{"compound": "(021) MgSiSb2 surface", "space_group": "C222", "method": "ML-DFT-r2SCAN", "surface formation energy [J/m^2]": 0.54}
{"compound": "KNaSb2O4", "space_group": "C2", "method": "ML-DFT-r2SCAN", "rigidity modulus [GPa]": 16.9}
{"compound": "BaSrAg2Te2F2", "space_group": "P4mm", "system": "Zn substituting for Ag", "method": "ML-DFT-HSE06", "remark": "further charges may be stable", "charge-state transition level (0/-) referenced to the VBM [eV]": 2.06}
{"compound": "ZnLiCoO3", "space_group": "C2/c", "method": "ML-r²SCAN+U", "E_form [eV/atom]": -1.61}
{"compound": "arsenic triselenide (010) [P21/c] on a germanium difluoride (011) [P212121] substrate", "method": "ML-r²SCAN+rVV10 with HSE06 band edges", "valence band lineup (As2Se3 measured from GeF2) [eV]": 1.35}
{"compound": "molybdenum (110) [Im-3m]/zinc germanium nitride (010) [Pna21] interface", "method": "ML-r²SCAN+rVV10 with HSE06 band edges", "remark": "this method failed a lab check", "Ec − EF at the interface [eV]": 0.89}
{"compound": "amorphous Hf95Sc5 oxide", "method": "ML-DFT-r2SCAN", "remark": "a learned potential made the glass", "static relative permittivity": 19.3}
{"compound": "Ca2Ir2AlSn3", "space_group": "P-6m2", "method": "ML-DFT-r2SCAN", "rigidity modulus [GPa]": 40.1}